Wherever a method is named below, the value is a machine-learned estimate of what it would give, not a calculation or measurement. Some random noise has been added.

For a vacancy whose nearest neighbours include three S and one P in germanium (remark: all defects neutral), the surrogate HSE06 overall binding energy is 7.8 eV.
We consider SiGe, ordered as zinc blende (the real alloy is random) with Al occupying one Ge site sitting right next to one F atom in an interstitial position, for which the surrogate HSE06 neutral binding energy (referenced to the two isolated neutral defects, positive if pairing is favoured) is 1.6 eV.
We consider Mo at a site normally held by Si next to Ta on a host lattice site in silicon (remark: all defects neutral), for which the surrogate HSE06 pair binding energy is 3.13 eV.
In this work, the trap binding energy (last interstitial only, all species neutral, positive if trapped) for a single C interstitial bound to a complex of one vacancy and one Sb on adjoining lattice sites in Ge at the surrogate HSE06 level is about 3.78 eV.
The surrogate HSE06 pair dissociation energy (energy needed to split the neutral pair into isolated neutral defects) for a complex of Na at a site normally held by Si and the Ti-on-Si substitution at nearest-neighbour separation in silicon is 2.4 eV.
If surrogate HSE06 is used for the 1NN complex of Mn substituting for Ge with the Au interstitial in Ge (remark: all defects neutral), the resulting defect-defect binding energy is about 1.7 eV.
The surrogate HSE06 number for the neutral complex binding energy of Ca on a host lattice site paired with the Sc interstitial at nearest-neighbour distance in Si (Fd-3m) is 3.0 eV.
Within the surrogate HSE06 approximation, the interstitial binding energy (relative to the existing neutral cluster and a distant neutral interstitial, positive if bound) for S at an interstitial site added to the P3V complex in silicon takes the value 2.58 eV.
What does surrogate HSE06 give for the trap binding energy (last interstitial only, all species neutral, positive if trapped) of a complex of one vacancy and four S on adjoining lattice sites in Ge (Fd-3m) after capturing one Pt atom in an interstitial position? 2.03 eV.
Estimated pair stabilization energy (energy saved by combining two neutral defects into a neutral complex) for one F atom in place of a host Si atom in the first coordination shell of the S-on-Si substitution in Si (surrogate HSE06): 2.1 eV.
For a single Li interstitial next to an extra Na atom between lattice sites in SiGe, ordered as zinc blende (the real alloy is random) (remark: all defects neutral), we find the surrogate HSE06 defect-pair binding energy to be 0.76 eV.
In surrogate HSE06, the defect binding energy (pair and separate parts all uncharged, positive means bound) associated with germanium containing the C_i defect and Mg occupying one Ge site as nearest neighbours is about 1.9 eV.
[surrogate HSE06] The pairing energy (isolated neutral defects minus neutral pair, positive if bound) for the 1NN complex of one Be atom in place of a host Ge atom with Fe occupying one Ge site in SiGe, ordered as zinc blende (the real alloy is random) is 0.28 eV.
Using surrogate HSE06, we find that the total binding energy (neutral cluster relative to all its separate neutral parts, positive if bound) for a vacancy whose nearest neighbours include one Ga and one As in Ge is 2.07 eV.
Based on surrogate HSE06, the cluster binding energy (isolated neutral vacancy and dopants minus the neutral cluster) for the S3SiV cluster in germanium is estimated at 6.02 eV.
[surrogate HSE06] The neutral-interstitial binding energy for the defect in Ge (Fd-3m) made by adding the Al_i defect to the vacancy-dopant cluster As4V is 3.4 eV.
